Estimated by a model fitted to DFT

{"formula": "InGaAs2(001) [zincblende (100)]/YTaO4(001)", "xc": "ML-predicted r2SCAN+rVV10", "interfacial work of separation [J/m²]": 0.53}